Machine-learning estimates (not calculations):

- AlAs0.6875Sb0.3125/In0.5Al0.5As0.375P0.625 on InP(110): ML-HSE06 + SOC (remark: this method failed a lab check) VBM of AlAs0.6875Sb0.3125 relative to In0.5Al0.5As0.375P0.625 0.34 eV
- BaIr(NbO4)2 (C2/m, no. 12): ML-HSE06 predicted electronic band gap 1.71 eV
- bilayer CrOCl: ML-r²SCAN+rVV10 (remark: this method failed a lab check) work of adhesion 0.238 J/m^2
- ScOCl (Pmmn, no. 59), substitutional sulfur impurity at the chlorine site: ML-HSE06 (remark: further charges may be stable) donor level (+/0) above E_v 1.97 eV
- Ba2CoH5 (I4mm, no. 107): ML-HSE06 predicted electronic band gap 1.14 eV
- Nb3Rh on GaN(10-10): ML-r2SCAN areal energy density of the interface 1.24 J/m^2
- Y11OsF36 (P1, no. 1): ML-r²SCAN and HSE06 electronic dielectric constant 2.52
- Li2MnP2O7 (P321, no. 150): ML-r2SCAN (remark: without LO-TO splitting) highest-frequency Γ mode without LO–TO splitting 1184 cm-1
- Ca4SiGe (C2/m, no. 12), (31-3) surface, from the bulk band edges: ML-HSE06 valence band maximum below the vacuum level 2.94 eV
- PbReO4F (C2/m, no. 12): ML-r²SCAN+rVV10 bulk modulus K 33.3 GPa
- amorphous 70B2O3–20Na2O–10P2O5 (mol%): ML-r2SCAN (remark: a learned potential made the glass) DC dielectric constant 4.82
- CeTiO4 (P2/c, no. 13), substitutional vanadium impurity at the cerium site: an ML model of the study of a defect (r²SCAN, against HSE06's band edges) (remark: further charges may be stable) ΔE_f of the defect at midgap under optimal growth conditions for its formation 1.53 eV
- amorphous Al62W15Pd13Si10 oxynitride with 40% N: ML-r2SCAN (remark: a learned potential made the glass) DC dielectric constant 11.5
- amorphous Zn77Ga16In7 oxide: ML-r²SCAN+rVV10 (remark: a learned potential made the glass) density 5.58 g/cm3
- RbHSO4 (P21/c, no. 14): ML-r2SCAN (remark: without LO-TO splitting) highest-frequency Γ mode without LO–TO splitting 2991 cm-1
- MgRh2O4(111) (Fd-3m) contacted by FeNi3(111) (Pm-3m): ML-r²SCAN+rVV10 with HSE06 band edges (remark: this method failed a lab check) n-SBH 1.37 eV
- La2Zn4SnSi3 (P-4m2, no. 115): ML-r2SCAN predicted electronic band gap 0.00 eV
- Pm-3m NdCd(110) on Pnma SrCaGe(001): ML-r²SCAN+rVV10 with HSE06 band edges (remark: this method failed a lab check; 4f levels left out) n-SBH 0.41 eV
- amorphous Zn38Si35Ti27 oxide: ML-r²SCAN+rVV10 (remark: a learned potential made the glass) density 3.74 g/cm3
- Ca15NbSi16O48 (Cm, no. 8): ML-HSE06 predicted electronic band gap 2.27 eV
- interface of In0.875Ga0.125As0.625P0.375 with In0.1875Al0.25Ga0.5625Sb, pseudomorphic on GaSb(001): ML-HSE06 + SOC (remark: this method failed a lab check) CBM of In0.1875Al0.25Ga0.5625Sb relative to In0.875Ga0.125As0.625P0.375 0.93 eV
- LiPO3 (R-3, no. 148), (20-25) surface: ML-r²SCAN+rVV10 γ_surf 0.56 J/m^2
- V5Se8 (P-1): ML-r2SCAN G-modulus 40.5 GPa
- Rb3TaSe4 (Pnma): ML-r²SCAN+rVV10 (remark: without LO-TO splitting) highest-frequency Γ mode without LO–TO splitting 298 cm-1
- NiB/ZnO(10-10): ML-r2SCAN areal energy density of the interface 1.09 J/m^2
- Y2AuAl6Ge4 (Imm2, no. 44): ML-r2SCAN ω_p 3.89 eV
- Ag3Al on ZrO2: ML-r2SCAN (remark: a learned potential made the glass) unrelaxed work of separation 1.16 J/m^2
- LiMg6B2 (P-6m2, no. 187): ML-LDA formation energy per atom 0.02 eV per atom
- AlO2 (P4/nmm, no. 129): ML-HSE06 with spin-orbit coupling predicted electronic band gap 4.73 eV
- Ba3B2Sb4 (C2/c), (110) surface: ML-r²SCAN+rVV10 γ_surf 0.50 J/m^2
- Bi(0001)–monolayer InSe interface: ML-r²SCAN+rVV10 with HSE06 band edges (remark: this method failed a lab check) n-SBH 0.26 eV
- TlYHgTe3 (Cmcm, no. 63): ML-HSE06 with spin-orbit coupling where it matters, averaged at 300 K, over all directions average effective mass of holes with the HSE06 hybrid functional 0.39 mₑ